Estimated by a model fitted to DFT

According to estimated DFT-HSE06, interstitial Ti diffusion in MgO (q=+3) has a migration barrier of 1.67 eV.

According to estimated DFT-HSE06, O on Si's site next to interstitial K in 4H-SiC (P63mc) has a binding energy (positive if they attract) (Fermi level at mid-gap) of 1.22 eV.

According to estimated DFT-HSE06, the N_i-Sn_Ga associate in GaN has a binding energy (positive if they attract) (Sn_Ga(+1) + N_i(0) → Sn_Ga–N_i(+1)) of -0.13 eV.

At the ML-estimated DFT-HSE06 level, B on C's site next to interstitial H in C (Fd-3m) shows a binding energy (positive if they attract) (B_C(-1) + H_i(0) → B_C–H_i(-1)) of -0.21 eV.

According to surrogate DFT-HSE06, the W_In-P_O associate in InGaZnO4 (P2/m) (ordered alloy phase) (remark: shallow levels aren't counted) has a transition level below conduction band (+2/+1) of 0.57 eV.

At the surrogate DFT-HSE06 level, the Ga_Hf-Be_Zr associate in HfZrO4 (Pc) (ordered alloy phase) (remark: shallow levels aren't counted) shows a transition level above valence band (0/-1) of 1.12 eV.

At the ML-estimated DFT-HSE06 level, the V_Zr-V_O associate in m-ZrO2 (remark: shallow levels aren't counted) shows a transition level above valence band (+2/+1) of 1.17 eV.

At the ML-predicted DFT-r2SCAN level, interstitial Te diffusion in bixbyite In2O3 (q=+2) shows a migration barrier of 1.3 eV.

At the estimated DFT-HSE06 level, the In_Hf-Be_Hf associate in monoclinic HfO2 (P21/c) shows a binding energy (positive if they attract) (Be_Hf(+1) + In_Hf(+1) → Be_Hf–In_Hf(+2)) of 1.09 eV.

At the estimated DFT-HSE06 level, the Mn_i-P_Al associate in α-Al2O3 (R-3c) shows a binding energy (positive if they attract) (P_Al(-1) + Mn_i(0) → P_Al–Mn_i(-1)) of 2.88 eV.

According to ML-estimated DFT-HSE06, the K_i-As_Si associate in Si has a binding energy (positive if they attract) (Fermi level at mid-gap) of -0.39 eV.

At the surrogate DFT-HSE06 level, the Ge_Hf-Be_Hf associate in zircon-type HfSiO4 (remark: shallow levels aren't counted) shows a transition level below conduction band (+1/0) of 6.66 eV.

At the ML-predicted DFT-HSE06 level, La on Ca's site next to Lu on Ca's site in CaF2 (Fm-3m) shows a binding energy (positive if they attract) (La_Ca(0) + Lu_Ca(-1) → La_Ca–Lu_Ca(-1)) of 0.45 eV.

At the surrogate DFT-HSE06 level, Fe on Ti's site next to a vacancy of Ti in tetragonal SrTiO3 (I4/mcm) shows a binding energy (positive if they attract) (between neutral defects) of 0.19 eV.

At the ML-predicted DFT-HSE06 level, the V_Ga-Sr_Ga associate in β-Ga2O3 shows a binding energy (positive if they attract) (Sr_Ga(-1) + v_Ga(-1) → Sr_Ga–v_Ga(-2)) of 0.59 eV.

According to ML-DFT-HSE06, the Sr_Si-Re_Si associate in alpha-quartz SiO2 has a binding energy (positive if they attract) (Re_Si(0) + Sr_Si(-2) → Re_Si–Sr_Si(-2)) of 0.48 eV.